| Compound | Theory | Remark | Work of adhesion Wad for rigid separation [J/m²] |
|---|---|---|---|
| Ir3Ti gate electrode on a-ZrO2, with 7 O/nm² at the interface | ML-r2SCAN meta-GGA | a learned potential made the glass | 3.5 |